Estimates, from a fitted model

# ML-estimated melting point [K]; ML-estimated atomic volume [Å³]; ML-estimated bulk modulus [GPa]; ML-estimated modulus of elasticity [GPa]
PBiO₃ 925 15.08 46 62
BaBrCl (barium chlorobromide) 1115 31.3 32 36.4
K₃V₅Cu₆Te₁₉ 870 28.5 21 24.6
LuGa₃Ag 1088 18.35 90 106
F₆Cl₆ 176 20.0 7.7 12.8
MgAl2B2H18C8 521 9.90 18 23.3
Ce₂Zr₅F₂₆ 1142 14.52 54 81
ordered MgI₃.₅Cl₁.₅ 493 36.0 13 17.0